Machine-learning estimates, not calculations

1. monoclinic zirconia in P2$_{1}$/c, interstitial silicon (Si$_{i}$) diffusion, doubly positive: estimated DFT-r2SCAN migration barrier 2.6 eV
2. monoclinic hafnium oxide, (La$_{Hf}$ + Re$_{Hf}$) complex: ML-estimated DFT-HSE06 binding energy of the complex for neutral pair from neutral constituents (> 0 is attractive) 3.4 eV
3. ZnTe in F-43m, Co migration by the interstitial mechanism, zinc-blende, charge +1: surrogate DFT-r2SCAN migration barrier 0.47 eV
4. α-quartz silica, (Be$_{Si}$ + V$_{O}$) complex: estimated DFT-HSE06 binding energy of the complex for Be$_{Si}^{×}$ + V$_{O}^{••}$ ⇌ (Be$_{Si}$–V$_{O}$)$^{••}$ (> 0 is attractive) 2.54 eV